Estimated by a model fitted to DFT

Compound & Functional & Remark & Work of separation [J/m²] \\
\hline
film of RbDyS₂(101̄1) (R3̄m) on RbSmSe₂(101̄4) (R3̄m) & ML-r2SCAN+rVV10 & - & 0.44 \\
film of Cu₃TaSe₄(110) (P4̄3m) on CuGaSe₂(110) (I4̄2d) & ML-r2SCAN+rVV10 & - & 0.65 \\
film of Pt(111) (Fm3̄m) on CaAg(001) (Cmcm) & ML-r2SCAN+rVV10 & - & 3.26 \\
Mg(0001)/molybdenum disilicide-structured WSi₂(101) & ML-r2SCAN+rVV10 & this method has passed no lab check, and failed one on pairs that react & 2.09 \\
film of KErS₂(0001) (R3̄m) on BAs(111)B (F4̄3m) & ML-r2SCAN+rVV10 & - & 0.41 \\
film of LuRh₂(111) (Fd3̄m) on PbSb₂O₆(112̄0) (P3̄1m) & ML-r2SCAN+rVV10 & this method failed a lab check: work of separation & 4.01 \\
film of Os(101̄1) (P6₃/mmc) on Ti₃Ge(101) (I4̄) & ML-r2SCAN+rVV10 & - & 5.61 \\
Fm-3m Co2FeGa(100) on Cmce Ga(111) & ML-r2SCAN+rVV10 & - & 3.33 \\
Mg(0001)/rock salt-structured VN(001) & ML-r2SCAN+rVV10 & this method has passed no lab check, and failed one on pairs that react & 1.5 \\
P42/mnm MnF2(100) on Cmce P(010) & ML-r2SCAN+rVV10 & - & 0.28 \\
Pd(001) on YTaO4(−111) (M′-fergusonite structure) & ML-r2SCAN+rVV10 & this method failed a lab check: a work of adhesion's change between two substrates & 1.06 \\
R3m NiS(11-20) on P63/mmc Re(10-10) & ML-r2SCAN+rVV10 & - & 3.34 \\